{"formula": "Bi4Ag3O12", "sg": "Im-3, #204", "xc": "ML-r²SCAN", "spectral reflectance R(λ) at 550 nm [%]": 26}
{"formula": "ZnAuPr2Sc4", "sg": "R-3m, #166", "xc": "ML-r²SCAN", "smallest principal Drude plasma energy ħω_p [eV]": 2.1}
{"formula": "Mo3Co3C", "sg": "Fd-3m", "xc": "ML-r²SCAN", "density of states at the Fermi energy including spin-orbit interaction [per eV per atom]": 0.8}
{"formula": "Cu3Nb4YCa2Sb4O24", "sg": "P2_12_12_1, #19", "xc": "ML-r2SCAN+SOC", "spin-orbit-induced spin splitting in the valence band [meV]": 0.3}
{"formula": "Ag4LaPt", "sg": "Imm2, #44", "xc": "ML-r²SCAN", "spectral width of the indefinite-permittivity range [eV]": 0.00}
{"formula": "a-Ti–Ta–Zn–O (18.9 at.% Ti, 8.2 at.% Ta, 7.2 at.% Zn and 65.6 at.% O)", "xc": "ML-r2SCAN+rVV10", "remark": "a learned potential made the glass", "mean coordination of the cations": 5.4}
{"formula": "Ta4InAl", "sg": "P4/mcc", "xc": "ML-r²SCAN", "remark": "probably metallic, and in good metals electrons carry most of the heat", "κph,min [W/m-K]": 0.8}
{"formula": "Al2CaH8", "sg": "P4_1, #76", "xc": "ML-r²SCAN", "r2SCAN Eg w/o SOC [eV]": 4.1}